Machine-learning estimates, not calculations

ML-r2SCAN+rVV10 gives Ta$_2$C (0001) [P-3m1]/ScSb (100) [Fm-3m] a work of separation of 2.77 J/m².
ML-r2SCAN+rVV10 gives Ta$_3$B$_2$ (110) [P4/mbm]/Ca$_2$PI (10-14) [R-3m] (remark: this method failed a lab check: work of separation) a work of separation of 1.7 J/m².
ML-r2SCAN+rVV10 gives Ru (0001) [P6$_3$/mmc]/Sr$_2$PdO$_3$ (001) [Immm] (remark: this method failed a lab check: work of separation) a work of separation of 0.92 J/m².
ML-r2SCAN+rVV10 gives LiPd (10-11) [P-6m2]/Ni$_3$C (10-14) [R-3c] a work of separation of 3.14 J/m².
ML-r2SCAN+rVV10 predicts that W$_2$C (010) [Pbcn]/Li (110) [Im-3m] has a work of separation of 2.84 J/m².
ML-r2SCAN+rVV10 gives PdSb$_2$ (100) [Pa-3]/Ca$_4$As$_2$O (001) [I4/mmm] (remark: this method failed a lab check: work of separation) a work of separation of 1.05 J/m².
ML-r2SCAN+rVV10 gives LaSe (100) [Fm-3m]/Ag$_2$SO$_4$ (001) [Fddd] (remark: this method failed a lab check: work of separation) a work of separation of 1.44 J/m².
ML-r2SCAN+rVV10 predicts that C2/m TaSb2(10-1) on P42/mnm Ti2N(111) has a work of separation of 2.7 J/m².
ML-r2SCAN+rVV10 gives TmAu (110) [Pm-3m]/TaB$_2$ (10-11) [P6/mmm] a work of separation of 2.7 J/m².
ML-r2SCAN+rVV10 predicts that MgGeP$_2$ (100) [I-42d]/TiP$_2$S$_6$ (100) [Fdd2] has a work of separation of 0.58 J/m².
ML-r2SCAN+rVV10 predicts that ScRh$_3$ (100) [Pm-3m]/Zn (0001) [P6$_3$/mmc] has a work of separation of 3.68 J/m².
ML-r2SCAN+rVV10 predicts that Im-3m Na(110) on Pmmn CuTe(001) has a work of separation of 0.96 J/m².
ML-r2SCAN+rVV10 predicts that TaAs (101) [I4$_1$md]/CaCN$_2$ (11-20) [R-3m] (remark: this method failed a lab check: work of separation) has a work of separation of 0.81 J/m².
ML-r2SCAN+rVV10 predicts that Sr$_3$SiO (010) [Pnma]/BiVO$_4$ (010) [C2/c] has a work of separation of 1.49 J/m².
ML-r2SCAN+rVV10 predicts that ScNiBi (100) [F-43m]/NaCl (100) [Fm-3m] has a work of separation of 0.44 J/m².
ML-r2SCAN+rVV10 gives NbC (100) [Fm-3m]/NbTe$_4$ (100) [P4/mcc] a work of separation of 0.68 J/m².
ML-r2SCAN+rVV10 gives LaSn$_3$ (111) [Pm-3m]/NiSi$_2$ (111) [Fm-3m] a work of separation of 1.73 J/m².
ML-r2SCAN+rVV10 predicts that Tl (10-10) [P6$_3$/mmc]/YNi$_2$ (111) [Fd-3m] has a work of separation of 2.3 J/m².
ML-r2SCAN+rVV10 predicts that Fm-3m Ir(110) on C2/c Bi2Se3O10(100) (remark: this method failed a lab check: work of separation) has a work of separation of 1.81 J/m².
ML-r2SCAN+rVV10 gives NbRu (101) [P4/mmm]/Gd$_2$O$_3$ (110) [Ia-3] (remark: this method failed a lab check: work of separation) a work of separation of 2.25 J/m².
ML-r2SCAN+rVV10 gives Pd$_3$Sn (111) [Pm-3m]/Y$_2$C (0001) [R-3m] a work of separation of 3.16 J/m².
ML-r2SCAN+rVV10 gives PtSi (100) [Pnma]/Ir$_3$Si$_4$ (100) [Pnma] a work of separation of 4.27 J/m².
ML-r2SCAN+rVV10 gives Fm-3m Co2MnSi(110) on R-3 CaPtF6(01-12) (remark: this method failed a lab check: work of separation) a work of separation of 1.57 J/m².
ML-r2SCAN+rVV10 predicts that KSmS$_2$ (0001) [R-3m]/SrCaSi (001) [Pnma] has a work of separation of 0.61 J/m².
ML-r2SCAN+rVV10 predicts that ZrNi$_3$ (10-10) [P6$_3$/mmc]/BaSe$_3$ (100) [P-42$_1$m] (remark: this method failed a lab check: work of separation) has a work of separation of 2.69 J/m².
ML-r2SCAN+rVV10 predicts that NbN (10-11) [P-6m2]/NbGa$_3$ (001) [I4/mmm] has a work of separation of 3.5 J/m².
ML-r2SCAN+rVV10 predicts that Be (0001) [P6$_3$/mmc]/FeS$_2$ (100) [Pa-3] (remark: this method failed a lab check: work of separation) has a work of separation of 1.33 J/m².
ML-r2SCAN+rVV10 gives I4/mcm Mo5Ge3(110) on P63/mmc Re(0001) a work of separation of 4.93 J/m².
ML-r2SCAN+rVV10 gives Al(111) on HfO2(100) (polar orthorhombic hafnia structure) (remark: this method failed a lab check: a work of adhesion's change between two substrates) a work of separation of 1.16 J/m².
ML-r2SCAN+rVV10 gives Gd$_2$BiO$_2$ (101) [I4/mmm]/TiO$_2$ (100) [P4$_2$/mnm] (remark: this method failed a lab check: work of separation) a work of separation of 1.65 J/m².
ML-r2SCAN+rVV10 gives ScNi$_2$ (110) [Fd-3m]/TaO$_2$ (100) [P4$_2$/mnm] a work of separation of 2.34 J/m².
ML-r2SCAN+rVV10 predicts that ScSe (100) [Fm-3m]/SnF$_4$ (001) [I4/mmm] (remark: this method failed a lab check: work of separation) has a work of separation of 2.06 J/m².